Surrogate-model predictions

Within ML-estimated DFT-r2SCAN, Sr migration by the vacancy mechanism in Si (space group Fd-3m) (diamond-cubic, on Si's site, paired with a vacancy of Si, charge -2) is found to have a migration barrier of 2.57 eV.
Cl migration by the vacancy mechanism in ZrO2 (space group P42/nmc) (tetragonal, on O's site, paired with a vacancy of O, charge +1) was studied in ML-DFT-r2SCAN, where its migration barrier equals 3.52 eV.
Interstitial iodine diffusion in fluorite-type calcium fluoride (space group Fm-3m) (1+ charge state) was studied in estimated DFT-HSE06, where its migration barrier equals 1.4 eV.
Interstitial cobalt diffusion in 4H-silicon carbide (space group P63mc) (1+ charge state) was studied in surrogate DFT-r2SCAN, where its migration barrier equals 2.21 eV.
Within ML-estimated DFT-r2SCAN, Te migration by the vacancy mechanism in TaN (space group P-6m2) (WC-type, on N's site, paired with a vacancy of N) is found to have a migration barrier of 5.57 eV.
Within ML-DFT-HSE06, interstitial copper diffusion in bixbyite yttria (space group Ia-3) (1- charge state) is found to have a migration barrier of 1.16 eV.
Interstitial antimony diffusion in garnet Y3Al5O12 (space group Ia-3d) (5+ charge state) was studied in estimated DFT-r2SCAN, where its migration barrier equals 1.96 eV.
Within ML-predicted DFT-r2SCAN, interstitial hafnium diffusion in tetragonal stannous oxide (space group P4/nmm) (4+ charge state) is found to have a migration barrier of 1.38 eV.
Within ML-predicted DFT-HSE06, interstitial iron diffusion in germanium (3+ charge state) is found to have a migration barrier of 0.68 eV.
Migration of the Ba_Hf–V_Hf pair in polar orthorhombic hafnia (space group Pca21) (6- charge state) was studied in ML-estimated DFT-HSE06, where its migration barrier equals 2.95 eV.
Within ML-predicted DFT-HSE06, La migration by the interstitial mechanism in BN (space group P63/mmc) (hexagonal, charge +3) is found to have a migration barrier of 1.09 eV.